* TmV₃₁C₃₁H (Cm): ML-PBEsol electrical resistivity at 300 K 61 μΩ·cm
* Pt5ZnAl6 (P2/m): ML-r2SCAN estimated E_gap 0.00 eV